crystal	space group	theory	result
LaNiGa3	I-4m2, no. 119	ML-DFT (r2SCAN)	spin polarisation P(EF) -4 %
SbOH3	Immm, no. 71	ML-r2SCAN+rVV10	SOC-corrected formation energy -0.5 eV atom⁻¹
V5InNiS9O2	Fdd2, no. 43	ML-DFT (r2SCAN)	K 63 GPa
Tb7YI12	R-3, no. 148	ML-r2SCAN+rVV10	stiffness matrix element C44 15 GPa
Ba2MoBeO6	R3m, no. 160	ML-r2SCAN+U and PBEsol+U	intensity of the strongest IR band 2921 km/mol
Cs2SiAsAu2	P4/mmm, no. 123	ML-DFT (r2SCAN)	Debye velocity 1.5 km/s
C12H8Br2FeAg4S8	P-1, no. 2	ML-r2SCAN+rVV10	CB1–CB2 separation within the CBM spin channel 0.1 eV
Y3Zn12Ni3Pt2Rh16	P4/mmm	ML-DFT (r2SCAN)	stiffness matrix element C13 148 GPa